Approximate values: calculated results with some random noise added.

In the approximate HSE06 description of vanadium migration by the interstitial mechanism in SnO2 (P42/mnm, rutile, charge +4, unpaired electrons: 1), the migration barrier (along [0 0 1]) is 0.6 eV.
The predicted migration barrier (within the (0 0 1) plane) for Si-vacancy-assisted migration of Si-site Ga in carborundum (P6₃mc, hexagonal, 4H, q = -2, unpaired electrons: 3) (remark: The lowest form has the vacancy as far from the guest as the definition allows, so they may repel, and be kept together only by the definition; At the lowest form or the saddle a carrier is only weakly bound, and spreads over much of the supercell; If the spin changes on the way, to 1 unpaired electrons, the barrier in r2SCAN could be as low as 3.64 eV; If the spin changes on the way, to 1 unpaired electrons, the barrier in HSE06 could be as low as 3.52 eV), using approximate r2SCAN, is 3.32 eV.
For diffusion of interstitial Ag in scandium sesquioxide (Ia3̄, cubic, bixbyite, q = +1), the migration barrier (in all three dimensions) at the approximate HSE06 level of theory is about 0.61 eV.
Density functional theory with approximate r2SCAN puts the migration barrier (in all three dimensions) for B-vacancy-assisted migration of B-site Ti in boron monoarsenide (F4̄3m, cubic, zinc-blende, q = -2) (remark: In r2SCAN, at the lowest form, the triplet lies only +0.22 eV from the closed shell before it relaxes, and it has a path only in the smaller cell) at 3.59 eV.
Approximate r2SCAN migration barrier (along [0 0 1]) for diffusion of interstitial Li in titanium(IV) oxide (P4₂/mnm, tetragonal, rutile, q = +1) (remark: The lowest form's or the saddle's largest moves, in the smaller cell and then in HSE06, add up to over 0.8 Å, so HSE06's value is less sure): about 0.30 eV.
Q: What is the approximate r2SCAN migration barrier (along [0 1 0]) for O-vacancy-assisted migration of O-site F in aluminum(III) oxide (C2/m, monoclinic, θ-phase, q = +1) (remark: At the highest saddle the closed shell isn't the lowest electronic state)? A: 3.88 eV.
With the approximate r2SCAN functional, the migration barrier (within the (1 0 0) plane) for Zn migration by the interstitial mechanism in ZrO2 (P21/c, monoclinic, charge +2) works out to 1.94 eV.
For diffusion of interstitial He in nickel disilicide (Fm3̄m, cubic, fluorite-type), the approximate r2SCAN migration barrier (in all three dimensions) is about 3.47 eV.
Using approximate HSE06, we find that the migration barrier (in all three dimensions) for diffusion of interstitial Be in indium monophosphide (F4̄3m, cubic, zinc-blende, q = +2) is about 1.4 eV.
We consider P migration by the interstitial mechanism in GaN (P63mc, wurtzite, charge +3), for which the approximate HSE06 migration barrier (within the (0 0 1) plane) is about 1.3 eV.
As for diffusion of interstitial Cl in gallium monoarsenide (F4̄3m, cubic, zinc-blende, q = -1), the migration barrier (in all three dimensions) with approximate HSE06 comes out at about 1.04 eV.
System: diffusion of interstitial Ag in yttrium sesquioxide (Ia3̄, cubic, bixbyite, q = +1); functional: approximate HSE06; migration barrier (in all three dimensions): about 0.66 eV.
